Machine-learning estimates, not calculations

Q: What does ML-HSE06 give for a Sc atom occupying a Si site paired with Sn on the Si site in alpha-quartz SiO2 (remark: shallow levels aren't counted)?
A: The transition level above valence band (0/-1) is 1.71 eV.

Q: What does ML-predicted HSE06 give for the Mn_Hf substitutional defect adjacent to an extra Mn atom between lattice sites in monoclinic HfO2 (remark: shallow levels aren't counted)?
A: The ε(+4/+3) referenced to the valence band edge is 0.99 eV.

Task: estimate the ML-HSE06 result for a complex of hafnium in place of one aluminum atom and tin substituting for aluminum in theta-Al2O3 (remark: shallow levels aren't counted).
Answer: (0/-1) level measured from the valence band maximum 5.88 eV

Task: estimate the ML-estimated HSE06 result for a nearest-neighbor pair of a N interstitial and a Be interstitial in 4H-SiC (P63mc) (remark: shallow levels aren't counted).
Answer: +2/+1 thermodynamic level (from VBM) 0.2 eV

Task: estimate the estimated HSE06 result for Mo on Sn's site next to Ti on Sn's site in litharge-type SnO (remark: shallow levels aren't counted).
Answer: (+1/0) level measured from the valence band maximum 0.53 eV

Q: What does ML-predicted HSE06 give for the Ca_In-Cr_i pair in zinc-blende InP (F-43m) (remark: shallow levels aren't counted)?
A: The +1/0 ionization level above the VBM is 0.8 eV.

Task: estimate the surrogate HSE06 result for the C-on-F substitution paired with Te at a site normally held by F at nearest-neighbour distance in fluorite CaF2 (remark: shallow levels aren't counted).
Answer: transition level above valence band (0/-1) 6.09 eV

Q: What does ML-predicted HSE06 give for the first-neighbour pair formed by one C atom in place of a host Si atom and C on the Si sublattice in β-Si3N4 (remark: shallow levels aren't counted)?
A: The transition level above valence band (+2/+1) is 0.05 eV.

Q: What does estimated HSE06 give for one Sc atom in place of a host Si atom and S occupying one Si site on neighbouring sites in silicon (remark: shallow levels aren't counted)?
A: The ε(+1/0) referenced to the valence band edge is 0.92 eV.

Task: estimate the ML-estimated HSE06 result for the As-on-S substitution with the S monovacancy as its nearest neighbour in bulk 2H-WS2 (remark: shallow levels aren't counted).
Answer: -1/-2 level, VBM-referenced 1.33 eV

Task: estimate the ML-HSE06 result for a complex of Li in place of one Al atom and Mn on the Al site in wurtzite AlN (remark: shallow levels aren't counted).
Answer: transition level above valence band (0/-1) 1.74 eV

Task: estimate the ML-estimated HSE06 result for a lanthanum atom occupying a titanium site next to the oxygen vacancy in anatase TiO2 (I41/amd) (remark: shallow levels aren't counted).
Answer: thermodynamic charge transition level (+2/+1) from the valence band 0.87 eV

Q: What does ML-predicted HSE06 give for the As_Mg-B_Mg complex in MgO (Fm-3m) (remark: shallow levels aren't counted)?
A: The transition level for +3/+2 relative to the VBM is 1.9 eV.

Task: estimate the ML-HSE06 result for a complex of a C atom occupying a Zr site and Sc in place of one Zr atom in ZrSiO4 (I41/amd) (remark: shallow levels aren't counted).
Answer: thermodynamic -3/-5 level above the valence band 6.3 eV

Q: What does ML-estimated HSE06 give for the S_O substitutional defect in the first coordination shell of an empty O lattice site in rutile SnO2 (P42/mnm) (remark: shallow levels aren't counted)?
A: The thermodynamic +8/+6 level above the valence band is 0.12 eV.

Task: estimate the ML-HSE06 result for Cd on La's site next to a vacancy of La in A-La2O3 (remark: shallow levels aren't counted).
Answer: transition level above valence band (-1/-2) 1.21 eV

Task: estimate the ML-HSE06 result for one P atom in place of a host Sb atom and a single F atom replacing Sb side by side in GaSb-I (remark: shallow levels aren't counted).
Answer: location of ε(0/-2) above the valence band edge 0.67 eV

Task: estimate the surrogate HSE06 result for a nearest-neighbor pair of Se replacing an O atom and a Nb atom occupying a Zr site in monoclinic ZrO2 (P21/c) (remark: shallow levels aren't counted).
Answer: transition level above valence band (+5/+3) 0.74 eV

Task: estimate the ML-estimated HSE06 result for a nearest-neighbor pair of substitutional W on the Hf sublattice and Ti replacing a Hf atom in HfZrO4 (Pc) (an ordered alloy) (remark: shallow levels aren't counted).
Answer: transition level above valence band (+2/+1) 3.18 eV

Q: What does ML-HSE06 give for N at a site normally held by O directly beside N substituting for O in bixbyite Y2O3 (remark: shallow levels aren't counted)?
A: The ε(0/-2) referenced to the valence band edge is 3.04 eV.

Task: estimate the ML-HSE06 result for the Nb_Ge substitutional defect and a vacancy left by a missing Si atom on neighbouring sites in SiGe, ordered as zinc blende (the real alloy is random) (remark: shallow levels aren't counted).
Answer: ε(0/-1) − E_V 0.38 eV

Task: estimate the ML-HSE06 result for Ag substituting for Ge paired with Ni on the Ge sublattice at nearest-neighbour distance in alpha-quartz GeO2 (P3121) (remark: shallow levels aren't counted).
Answer: 0/-1 charge-state transition energy above the VBM 1.69 eV

Q: What does ML-predicted HSE06 give for Sn on Si's site next to a vacancy of Si in sinoite (Si2N2O) (remark: shallow levels aren't counted)?
A: The (-2/-3) level measured from the valence band maximum is 4 eV.

Task: estimate the ML-predicted HSE06 result for N on O's site next to interstitial Cl in bixbyite In2O3 (remark: shallow levels aren't counted).
Answer: transition level above valence band (+3/+2) 1.01 eV